Read every value below as a machine-learned estimate of what the stated method would give, not as a calculation or measurement. Some random noise has been added.

The table lists the ML-estimated HSE06 defect-pair binding energy (all species neutral, positive for attraction) for one Fe atom in an interstitial position paired with a single Re atom replacing In at nearest-neighbour distance in InP (F-43m) as 1.3 eV.
With exchange and correlation described by ML-estimated HSE06, the defect-pair binding energy (all species neutral, positive for attraction) for Pt substituting for Al adjacent to interstitial Mo in θ-Al2O3 is 2.9 eV.
ML-estimated HSE06 predicts the binding energy (cost of moving the two defects far apart, all species neutral) for the Cl-on-O substitution adjacent to interstitial Al in GeO2 (P42/mnm) to be -1.0 eV.
If ML-estimated HSE06 is used for a defect pair in HfZrO4 with the Hf vacancy next to a single Mn interstitial, the resulting pair binding strength (energy by which the neutral pair lies below its separate neutral constituents) is about 9.7 eV.
System: an extra Zn atom between lattice sites next to O substituting for C in 3C-SiC; functional: ML-estimated HSE06; pair binding energy (energy of the isolated neutral defects minus that of the neutral pair): about 1.3 eV.
The predicted binding energy (neutral pair relative to its separate neutral parts, positive if bound) for a defect pair in polar orthorhombic HfO2 with an empty Hf lattice site next to Cr on the Hf sublattice, using ML-estimated HSE06, is 2.2 eV.
ML-estimated HSE06 puts the pairing energy (isolated neutral defects minus neutral pair, positive if bound) for substitutional Bi on the Si site paired with Pd at an interstitial site at nearest-neighbour distance in hafnon, HfSiO4 at about 2.0 eV.
What does ML-estimated HSE06 give for the pairwise binding energy of the nearest-neighbour pair of a single Ba atom replacing Ti and a vacant O site in TiO2 (P42/mnm) (remark: all defects neutral)? 5.31 eV.
The predicted defect-pair binding energy (all species neutral, positive for attraction) for an interstitial N atom directly beside Fe occupying one Ga site in zinc-blende GaSb, using ML-estimated HSE06, is 1.64 eV.
ML-estimated HSE06 pair stabilization energy (energy saved by combining two neutral defects into a neutral complex) for P substituting for Sb and Se on the Sb sublattice on neighbouring sites in GaSb: 0.8 eV.
Property: defect binding energy (pair and separate parts all uncharged, positive means bound); system: a single Se atom replacing As as a nearest neighbour of an extra Ti atom between lattice sites in GaAs (F-43m); ML-estimated HSE06 value: 0.2 eV.
Question: For an adsorbed Sc atom captured by the S vacancy in monolayer MoS2, what is the binding energy (energy released when two neutral defects form a neutral pair) in ML-estimated HSE06? Answer: 3.1 eV.
For the neutral-pair binding energy (positive when the pair is more stable than its separate neutral parts) for S occupying one As site and Pt substituting for B in adjacent positions in the zinc-blende BAs lattice, the ML-estimated HSE06 value is 0.99 eV.
